Output of a DFT surrogate for materials that may not exist (not first-principles results)

ML-r2SCAN+rVV10 run on a-Ge0.28Si0.21S0.51 (remark: a learned potential made the glass) finished: mass density = 2.80 g/cm³
ML-r2SCAN+rVV10 run on a-Ti0.87Ta0.13O2.06 (remark: a learned potential made the glass) finished: mass density = 4.61 g/cm³
ML-r2SCAN+rVV10 run on a-Sb0.4Se0.29S0.31 (remark: a learned potential made the glass) finished: mass density = 4.64 g/cm³
ML-r2SCAN+rVV10 run on a-Al0.34In0.3Zn0.21Sn0.15O1.47 (remark: a learned potential made the glass) finished: mass density = 5.45 g/cm³
ML-r2SCAN+rVV10 run on a-Nb0.59Y0.36B0.05O2.09 (remark: a learned potential made the glass) finished: mass density = 4.82 g/cm³
ML-r2SCAN+rVV10 run on a-Si0.75P0.1B0.07La0.08O1.975 (remark: a learned potential made the glass) finished: mass density = 2.57 g/cm³
ML-r2SCAN+rVV10 run on a-Bi0.66La0.25Ta0.09O1.59 (remark: a learned potential made the glass) finished: mass density = 7.75 g/cm³
ML-r2SCAN+rVV10 run on a-Ag0.25Ga0.21Ge0.19As0.35 (remark: a learned potential made the glass) finished: mass density = 6.35 g/cm³
ML-r2SCAN+rVV10 run on a-Ti0.77Bi0.12Hf0.11O1.94 (remark: a learned potential made the glass) finished: mass density = 5.35 g/cm³
ML-r2SCAN+rVV10 run on amorphous Nb43Hf27Ti21In9 oxide (remark: a learned potential made the glass) finished: mass density = 5.80 g/cm³
ML-r2SCAN+rVV10 run on a-Ge0.59Te0.33Se0.08 (remark: a learned potential made the glass) finished: mass density = 5.37 g/cm³
ML-r²SCAN run on a-W0.53Si0.47 (remark: a learned potential made the glass) finished: mass density = 12.55 g/cm³
ML-r2SCAN+rVV10 run on a-Ag0.25Te0.27Se0.48 (remark: a learned potential made the glass) finished: mass density = 6.18 g/cm³
ML-r2SCAN+rVV10 run on amorphous Si62K20P10B8 oxide (remark: a learned potential made the glass) finished: mass density = 2.22 g/cm³
ML-r2SCAN+rVV10 run on amorphous In25S44Te31 (remark: a learned potential made the glass) finished: mass density = 4.86 g/cm³
ML-r2SCAN+rVV10 run on amorphous Zr65Hf35 oxynitride with 71% N (remark: a learned potential made the glass) finished: mass density = 7.18 g/cm³